Estimates, from a fitted model

The ML-estimated melting point exhibited by ClO (chlorine monoxide) is 178 kelvin.
In the case of BaZn2, the room-temperature ML-estimated melting point is 823 kelvins.
ML-estimated melting temperature (Rb₃Al₃In₃Sb₇): 1097 kelvins
As a reference point, HTcO₄ has an ML-estimated melting point of 400 K.